Calculated results with some random noise added

Formula & Symmetry & System & Theory & Remark & Result \\
\hline
rhombohedral Al$_2$O$_3$ & R$\bar{3}$c & $\mathrm{C_{i}}$ diffusion, corundum, net charge +4 & approximate DFT-r2SCAN & r2SCAN's barrier changed by +0.65 eV from the smaller supercell to the larger, so it may not be converged in the cell's size & 3D migration barrier 4.52 eV \\
low quartz (SiO$_2$) & - & silicon-site hafnium adjacent to silicon-site phosphorus ($\mathrm{Hf_{Si}}$–$\mathrm{P_{Si}}$) & approximate DFT-HSE06 & Hf_Si–P_Si(-1) has rearranged away from the named sites; the host may rearrange around Hf_Si–P_Si(-1) & E$_{bind}$ (positive means attraction) for ($\mathrm{Hf_{Si}}$–$\mathrm{P_{Si}}$)′ from $\mathrm{Hf_{Si}}^{×}$ + $\mathrm{P_{Si}}$′ 1.25 eV \\
baddeleyite-type HfO$_2$ & - & hafnium-site lutetium adjacent to hafnium-site titanium ($\mathrm{Lu_{Hf}}$–$\mathrm{Ti_{Hf}}$) & approximate DFT-HSE06 & - & E$_{bind}$ (positive means attraction) for ($\mathrm{Lu_{Hf}}$–$\mathrm{Ti_{Hf}}$)′ from $\mathrm{Lu_{Hf}}$′ + $\mathrm{Ti_{Hf}}^{×}$ 0 eV \\
cubic SiC & F$\bar{4}$3m & gallium–vacancy pair moving on the silicon sublattice, 3C, doubly negative, unpaired electrons: 3 & approximate DFT-r2SCAN & The lowest form has the vacancy as far from the guest as the definition allows, so they may repel, and be kept together only by the definition; If the spin changes on the way, to 1 unpaired electrons, the barrier in r2SCAN could be as low as 3.69 eV; If the spin changes on the way, to 1 unpaired electrons, the barrier in HSE06 could be as low as 3.60 eV & 3D migration barrier 3.47 eV \\
monoclinic ordered Hf$_{0.5}$Zr$_{0.5}$O$_2$ & Pc & oxygen-site fluorine adjacent to hafnium-site titanium ($\mathrm{F_{O}}$–$\mathrm{Ti_{Hf}}$), chemically ordered alloy & approximate DFT-HSE06 & - & charge-state transition level (+/0) under the CBM 2.33 eV \\
baddeleyite (ZrO$_2$) & - & zirconium-site calcium adjacent to zirconium-site calcium ($\mathrm{Ca_{Zr}}$–$\mathrm{Ca_{Zr}}$) & approximate DFT-HSE06 & the host may rearrange around Ca_Zr–Ca_Zr(+1); a lower state of Ca_Zr–Ca_Zr(+1) may be missing; the host may rearrange around Ca_Zr–Ca_Zr(0) & charge-state transition level (+/0) referenced to the VBM 0 eV \\
diamond cubic Si & - & substitutional germanium adjacent to an iron interstitial ($\mathrm{Ge_{Si}}$–$\mathrm{Fe_{i}}$) & approximate DFT-HSE06 & - & E$_{bind}$ (positive means attraction) for ($\mathrm{Ge_{Si}}$–$\mathrm{Fe_{i}}$)$^{•}$ from $\mathrm{Ge_{Si}}^{×}$ + $\mathrm{Fe_{i}}^{•}$ 0.6 eV \\